# Values estimated by a neural network for real and hypothetical materials (not first-principles results)

* Mo3V on amorphous HfSiO4: ML-DFT-r2SCAN (remark: a learned potential made the glass; this method failed a lab check) effective work function 4.12 eV
* Ir3Rh on amorphous SiO2: ML-DFT-r2SCAN (remark: a learned potential made the glass; this method failed a lab check) effective work function 4.80 eV
* CoSi on amorphous ZrO2: ML-DFT-r2SCAN (remark: a learned potential made the glass; this method failed a lab check) effective work function 4.13 eV
* CdW on amorphous HfO2: ML-DFT-r2SCAN (remark: a learned potential made the glass; this method failed a lab check) effective work function 3.81 eV
* W3La on amorphous ZrO2: ML-DFT-r2SCAN (remark: a learned potential made the glass; this method failed a lab check) effective work function 3.57 eV
* AlIn on amorphous Al2O3 with 4.5 O/nm² between them: ML-DFT-r2SCAN (remark: a learned potential made the glass; this method failed a lab check) effective work function 3.95 eV
* FeTi on amorphous ZrO2: ML-DFT-r2SCAN (remark: a learned potential made the glass; this method failed a lab check) effective work function 3.78 eV
* crystalline NbC on amorphous HfSiO4, with 4.5 interfacial O atoms per nm²: ML-DFT-r2SCAN (remark: a learned potential made the glass; this method failed a lab check) effective work function 4.21 eV
* crystalline Mo3AlC4 on amorphous Al2O3: ML-DFT-r2SCAN (remark: a learned potential made the glass; this method failed a lab check) effective work function 3.92 eV
* BaZr on amorphous ZrO2: ML-DFT-r2SCAN (remark: a learned potential made the glass; this method failed a lab check) effective work function 3.56 eV
* BaMg on amorphous HfO2, with 7 interfacial O atoms per nm²: ML-DFT-r2SCAN (remark: a learned potential made the glass; this method failed a lab check) effective work function 3.34 eV
* largely disordered NiSc on amorphous Al2O3: ML-DFT-r2SCAN (remark: a learned potential made the glass; this method failed a lab check) effective work function 3.39 eV
* Co3Ag on amorphous ZrO2: ML-DFT-r2SCAN (remark: a learned potential made the glass; this method failed a lab check) effective work function 4.12 eV
* GaZr on amorphous HfO2, with 4.5 interfacial O atoms per nm²: ML-DFT-r2SCAN (remark: a learned potential made the glass; this method failed a lab check) effective work function 3.83 eV
* Os3Y on amorphous HfO2: ML-DFT-r2SCAN (remark: a learned potential made the glass; this method failed a lab check) effective work function 3.61 eV
* Fe3Sn on amorphous SiO2: ML-DFT-r2SCAN (remark: a learned potential made the glass; this method failed a lab check) effective work function 4.44 eV